A fitted model's guesses (not simulated directly):

When Pb(CO3)2 in P21/c is calculated with ML-r2SCAN meta-GGA, the electron effective mass is 0.81 electron masses. We ran ML-r2SCAN meta-GGA on Fe$_{2}$O$_{9}$Y$_{4}$ in P2$_{1}$/c and found that its electron effective mass is 30 electron masses. When NH4H2AsO4 in P212121 is calculated with ML-r²SCAN+rVV10, the electron effective mass is 0.58 electron masses. When CsHgLiSe$_{2}$ in I$\bar{4}$m2 is calculated with ML-r²SCAN+rVV10, the electron effective mass is 0.185 electron masses. We ran ML-r²SCAN+rVV10 on BaCeP$_{2}$ in Fd$\bar{3}$m and found that its electron effective mass is 15.5 electron masses. We ran ML-r²SCAN+rVV10 on B26Pt4N33 in P1 and found that its electron effective mass is 5.1 electron masses. When C$_{4}$H$_{16}$In$_{2}$N$_{2}$Sb$_{2}$S$_{7}$ in C2/c is calculated with ML-r²SCAN+rVV10, the electron effective mass is 1.94 electron masses. When CsF$_{6}$InTl$_{2}$ in R$\bar{3}$m is calculated with ML-r2SCAN meta-GGA, the electron effective mass is 0.70 electron masses. When K$_{2}$O$_{3}$Si in C2/m is calculated with ML-r2SCAN meta-GGA, the electron effective mass is 0.49 electron masses. When BrK in Fm$\bar{3}$m is calculated with ML-r²SCAN+rVV10, the electron effective mass is 0.37 electron masses. When K3NaBe2Cl8 in P-3m1 is calculated with ML-r2SCAN meta-GGA, the electron effective mass is 0.45 electron masses. When H13C18N7O6 in P1 is calculated with ML-r²SCAN+rVV10, the electron effective mass is 8.3 electron masses.